Within ML-r2SCAN+rVV10 on a learned potential's paths, migration of the barium vacancy in barium telluride (BaTe) [F-43m, cubic] (path: the easiest) is found to have a migration barrier of 0.6 eV.
Within ML-HSE06 on a learned potential's paths, cadmium interstitial migration in anti-bixbyite cadmium nitride (ion charge: 2, path: the easiest) is found to have a migration barrier of 0.5 eV.
Within ML-r2SCAN on a learned potential's paths, Zn migration by the vacancy mechanism in ZnP4 [P21/c] (charge: 2, path: the easiest) is found to have a migration barrier of 1.2 eV.
Migration of the potassium vacancy in K2NaZrSeBrF4 [I4mm, tetragonal] (ion charge: 2, path: the easiest) was studied in ML-HSE06 on a learned potential's paths, where its migration barrier equals 0.5 eV.
Within ML-HSE06 on a learned potential's paths, O migration by the vacancy mechanism in PdGe7O16 [Immm] (charge: -2, path: the easiest) is found to have a migration barrier of 1.6 eV.
Within ML-r2SCAN on a learned potential's paths, migration of the oxygen vacancy in zirconia (ZrO2) [P2_1/c, monoclinic] (ion charge: -2, path: the easiest) is found to have a migration barrier of 0.8 eV.
N migration by the vacancy mechanism in Y9Nb2As4WN8 [P2/m] (path: the easiest) was studied in ML-r2SCAN on a learned potential's paths, where its migration barrier equals 2.5 eV.
Migration of the carbon vacancy in hafnium carbide (HfC) [Fm-3m, cubic] (path: the easiest) was studied in ML-r2SCAN on a learned potential's paths, where its migration barrier equals 4.7 eV.
Migration of the strontium vacancy in Sr2AuO2Cl [R-3m, rhombohedral] (ion charge: 3, path: the easiest) was studied in ML-HSE06 on a learned potential's paths, where its migration barrier equals 1.3 eV.
Migration of the oxygen vacancy in ScVO3 (scandium vanadium oxide) [P2_1/c, monoclinic] (ion charge: -2, path: the easiest) was studied in ML-r2SCAN+U on a learned potential's paths, where its migration barrier equals 0.6 eV.
Within ML-HSE06 on a learned potential's paths, iron interstitial migration in TlFeP2 (thallium iron phosphide) [I-42d, tetragonal] (ion charge: 3, path: the easiest) is found to have a migration barrier of 1.1 eV.
Silver interstitial migration in AgAl3As2Te2 [P-4m2, tetragonal] (ion charge: 1, path: the easiest) was studied in ML-r2SCAN+rVV10 on a learned potential's paths, where its migration barrier equals 0.1 eV.
Silver interstitial migration in AgAl3As2S2 [Fdd2, orthorhombic] (ion charge: 1, path: the easiest) was studied in ML-HSE06 on a learned potential's paths, where its migration barrier equals 0.1 eV.
Beryllium interstitial migration in K2Be2SnF8 (potassium beryllium tin fluoride) [R-3m, rhombohedral] (ion charge: 2, path: the easiest) was studied in ML-HSE06 on a learned potential's paths, where its migration barrier equals 0.6 eV.
Within ML-r2SCAN+rVV10 on a learned potential's paths, migration of the silver vacancy in AgCuTiSe3 (silver copper titanium selenide) [P2_1/m, monoclinic] (ion charge: 1, path: the easiest) is found to have a migration barrier of 0.4 eV.
Copper interstitial migration in La5Cu7O15 (lanthanum copper oxide) [Pmm2, orthorhombic] (ion charge: 2, path: the easiest) was studied in ML-r2SCAN on a learned potential's paths, where its migration barrier equals 0.7 eV.
Within ML-r2SCAN on a learned potential's paths, migration of the scandium vacancy in Sc4B (scandium boride) [R-3m, rhombohedral] (path: the easiest) is found to have a migration barrier of 0.6 eV.
Within ML-HSE06 on a learned potential's paths, migration of the cesium vacancy in CsScGeSe4 [I-4, tetragonal] (ion charge: 2, path: the easiest) is found to have a migration barrier of 0.5 eV.
Within ML-r2SCAN+rVV10 on a learned potential's paths, S migration by the interstitial mechanism in CsErS2 [P63/mmc] (path: the easiest) is found to have a migration barrier of 0.4 eV.
Within ML-HSE06 on a learned potential's paths, Y migration by the interstitial mechanism in Rb3YPu2Te6 [C2/m] (charge: 2, path: the easiest) is found to have a migration barrier of 1.2 eV.
Within ML-r2SCAN on a learned potential's paths, migration of the silver vacancy in Ba2Ag2SeSF2 [P4mm, tetragonal] (ion charge: 1, path: the easiest) is found to have a migration barrier of 0.1 eV.
Oxygen interstitial migration in Zr3O (zirconium oxide) [R-3c, rhombohedral] (path: the easiest) was studied in ML-r2SCAN on a learned potential's paths, where its migration barrier equals 1.8 eV.
Within ML-HSE06 on a learned potential's paths, migration of the zinc vacancy in Sr4Ca2Zn3Sb6 (strontium calcium zinc antimonide) [P2_1, monoclinic] (ion charge: 2, path: the easiest) is found to have a migration barrier of 1.2 eV.
Migration of the iron vacancy in Fe4C3 (iron carbide) [R-3m, rhombohedral] (ion charge: 3, path: the easiest) was studied in ML-r2SCAN on a learned potential's paths, where its migration barrier equals 1.5 eV.